Wherever a method is named below, the value is a machine-learned estimate of what it would give, not a calculation or measurement. Some random noise has been added.

The value we adopt for the estimated r2SCAN segregation energy (negative when the best interface site is more stable than a site inside the semiconductor) of substitutional Te at the interface of WSi2 on Ge (110) (remark: an idealized interface) is -1.9 eV.
Estimated r2SCAN puts the energy of segregation (dopant at the optimal interface site minus dopant in the semiconductor) for Te substituting for Si in the interfacial region of Zr/Si (111) (remark: an idealized interface) at -1.8 eV.
The estimated HSE06 functional places the E_bind for neutral defects (positive means attraction) for the Ga-Ag pair (Ga(Ge)–Ag(i)) in zinc-blende SiGe (ordered arrangement of the alloy atoms) at 1.1 eV.
Using estimated HSE06, we find that the Eb (energy cost of separating the pair) for neutral pair from neutral constituents for a nearest-neighbor N_i–Cl_Se pair in cubic ZnSe is about 2.5 eV.
The estimated HSE06 result for the E_bind (positive means attraction) for neutral pair from neutral constituents of Zr_{Ga}–C_{P} in zinc-blende GaP is 2.17 eV.
With the estimated r²SCAN+rVV10 functional, the separation energy per unit area (after relaxation, impurity kept on the side that minimizes the energy) for the interface between CuAu (101) and LiF (001) containing C at an areal density of 11.4 nm^-2 (remark: this method failed a lab check: a work of adhesion's change between two substrates) works out to about 0.6 J m-2.
Question: For H at an interstitial site next to Bi on the Si site in zinc-blende Si₀.₅Ge₀.₅ (F4̄3m, ordered alloy), what is the binding energy for neutral pair from neutral constituents (> 0 is attractive) in estimated HSE06? Answer: about 0.14 eV.
Note that the estimated r2SCAN relaxed film-substrate work of separation for V-terminated V3Si (001) coated with W (110), with a sheet density of 8.0e14 Ti atoms per cm² at the boundary (remark: not checked against measurements) is 4.80 J m-2.
When the C_Si substitutional defect in the interfacial region of Nb3Ge/Si (111) (remark: an idealized interface) is treated with estimated r2SCAN, the interfacial segregation energy is -0.6 eV.
Checked the estimated HSE06 E_b (isolated defects minus complex) for neutral defects for the Pd interstitial neighboring a Pt substitutional in carbon (C) (No. 227) and got about 3.6 eV.
The estimated r2SCAN data give the best-site segregation energy for an interstitial Nb atom at the Si (111) face beneath a layer of Au (remark: an idealized interface) as -1.54 eV.
Within estimated r²SCAN+rVV10, the relaxed work of separation (cost per unit area of detaching the film, with the impurity on the more favourable face) for Pt (001)/Li2O (110) with a sheet density of 4.5e14 N atoms per cm² between film and substrate (remark: this method failed a lab check: a work of adhesion's change between two substrates) comes to 1.3 J m-2.
For the relaxed work of separation (cost per unit area of detaching the film, with the impurity on the more favourable face) of the interface between Ta (110) and MoN (10-10) containing 12.4 atoms/nm² of Si (remark: this method has passed no lab check, and failed one on pairs that react), estimated r²SCAN+rVV10 yields 2.4 J m-2.
